Approximate values: calculated results with some random noise added.

We consider Al2O3 with a Mo3Ag overlayer (remark: a learned potential made the glass), for which the approximate r²SCAN unrelaxed W_sep is 0.56 J/m².
This section concerns tin occupying Ge or Si lattice sites at the interface of Si0.5Ge0.5 on (110)-oriented silicon (2D concentration of 1.19×10¹⁴ atoms per cm²) (remark: the alloy is an ordered stand-in), whose ΔE (substituting for Si in Si atomic layer 2, relative to the main interface site) in approximate r²SCAN is about -0.02 eV.
The approximate r2SCAN (VASP, on a learned potential's structure, mesh ang: 32) number for the per-defect segregation energy of a Σ13(510) W grain boundary with B at interstitial site 1 is about -3.92 eV.
At the approximate HSE06 level, the ΔE_seg (bulk Si → interface) for boron occupying Ge or Si lattice sites at the interface of Si0.5Ge0.5 on (110)-oriented silicon (2D concentration of 1.19×10¹⁴ atoms per cm²) (remark: the alloy is an ordered stand-in) is -0.23 eV.
